Surrogate-model predictions

Sr(001) on HfO2(001) (baddeleyite structure); ML-estimated r2SCAN+rVV10 (remark: this method failed a lab check: a work of adhesion's change between two substrates); work of separation: 1.44 J m⁻²
hexagonal Be (10-11)/cubic SrZrO3 (100); ML-estimated r2SCAN+rVV10 (remark: this method failed a lab check: work of separation); work of separation: 1.68 J m⁻²
Pm-3m HfRu(110) on P63/mmc BN(0001); ML-estimated r2SCAN+rVV10 (remark: this method failed a lab check: work of separation); work of separation: 0.69 J m⁻²
P-6m2 NbN(10-10) on I-42d MgGeP2(101); ML-estimated r2SCAN+rVV10 (remark: this method failed a lab check: work of separation); work of separation: 1.18 J m⁻²
Im-3m Ta(110) on Pmmn Ag3Sn(021); ML-estimated r2SCAN+rVV10; work of separation: 2.9 J m⁻²
R-3m As(0001) on I-42d CuGaS2(110); ML-estimated r2SCAN+rVV10 (remark: this method failed a lab check: work of separation); work of separation: 0.28 J m⁻²
α-Al (110)/cubic Ba2MgWO6 (110); ML-estimated r2SCAN+rVV10 (remark: this method failed a lab check: work of separation); work of separation: 1.64 J m⁻²
P63/mmc Zr3Al3C5(0001) on Pm-3m ZrIr3(100); ML-estimated r2SCAN+rVV10; work of separation: 4.69 J m⁻²
Pm-3m Ti3InN(100) on Pbam PbZrO3(001); ML-estimated r2SCAN+rVV10 (remark: this method failed a lab check: work of separation); work of separation: 3.11 J m⁻²
Fm-3m NdS(100) on P6322 Ni3N(0001); ML-estimated r2SCAN+rVV10; work of separation: 2.58 J m⁻²
cubic TiC (100)/hexagonal YB2 (10-11); ML-estimated r2SCAN+rVV10; work of separation: 2.76 J m⁻²
cubic PtSn2 (110)/cubic CdTe (110); ML-estimated r2SCAN+rVV10 (remark: this method failed a lab check: work of separation); work of separation: 0.71 J m⁻²
fcc Pt (100)/B2 VTc (100); ML-estimated r2SCAN+rVV10; work of separation: 5.91 J m⁻²
Fm-3m Fe3Al(110) on P-62m SrP(10-10); ML-estimated r2SCAN+rVV10 (remark: this method failed a lab check: work of separation); work of separation: 2.04 J m⁻²
hexagonal Zr5Ge3 (0001)/α-Al (100); ML-estimated r2SCAN+rVV10; work of separation: 2.88 J m⁻²
CsCl-type NdZn (111)/rhombohedral KLaO2 (10-14); ML-estimated r2SCAN+rVV10 (remark: this method failed a lab check: work of separation); work of separation: 0.97 J m⁻²
CuAu (101)/Ta-terminated TaN (10−12) (tungsten carbide type); ML-estimated r2SCAN+rVV10 (remark: this method has passed no lab check, and failed one on pairs that react); work of separation: 3.58 J m⁻²
Pm-3m YPd3(111) on Fd-3m ZnGa2O4(111); ML-estimated r2SCAN+rVV10 (remark: this method failed a lab check: work of separation); work of separation: 3.04 J m⁻²
rhombohedral AlF3 (01-12)/orthorhombic GeSe (001); ML-estimated r2SCAN+rVV10; work of separation: 0.16 J m⁻²
orthorhombic PtO2 (100)/cubic K2PdCl6 (111); ML-estimated r2SCAN+rVV10; work of separation: 0.59 J m⁻²
cubic TiRu (110)/orthorhombic LaOS (201); ML-estimated r2SCAN+rVV10 (remark: this method failed a lab check: work of separation); work of separation: 2.55 J m⁻²
P63/mmc TaS2(0001) on Pm-3m ThRh3(111); ML-estimated r2SCAN+rVV10; work of separation: 2.37 J m⁻²
foordite SnNb2O6 (100)/tetragonal Sr4P2O (101); ML-estimated r2SCAN+rVV10; work of separation: 1.24 J m⁻²
hexagonal LaGa2 (0001)/bcc Cr (111); ML-estimated r2SCAN+rVV10; work of separation: 4.06 J m⁻²
monoclinic Nb6C5 (11-1)/hexagonal Ru (0001); ML-estimated r2SCAN+rVV10; work of separation: 4.04 J m⁻²
monoclinic CuAl (001)/cubic ScAl3 (110); ML-estimated r2SCAN+rVV10; work of separation: 3.18 J m⁻²
tetragonal CuMnAs (001)/tetragonal PbClF (001); ML-estimated r2SCAN+rVV10 (remark: this method failed a lab check: work of separation); work of separation: 0.52 J m⁻²
I41/amd MoB(001) on P-4m2 Si3Ge(112) [diamond structure (110)]; ML-estimated r2SCAN+rVV10 (remark: this method failed a lab check: work of separation); work of separation: 2.68 J m⁻²
I4/mmm WSi2(101) on I-4 Ni3P(110); ML-estimated r2SCAN+rVV10; work of separation: 3.29 J m⁻²
I4/mmm TiGa3(112) on I-42d CuBS2(101); ML-estimated r2SCAN+rVV10 (remark: this method failed a lab check: work of separation); work of separation: 1.58 J m⁻²
trigonal PtSe2 (0001)/hexagonal In2Se3 (10-10); ML-estimated r2SCAN+rVV10 (remark: this method failed a lab check: work of separation); work of separation: 0.26 J m⁻²
hexagonal C (0001)/monoclinic V2O5 (001); ML-estimated r2SCAN+rVV10 (remark: this method failed a lab check: work of separation); work of separation: 0.32 J m⁻²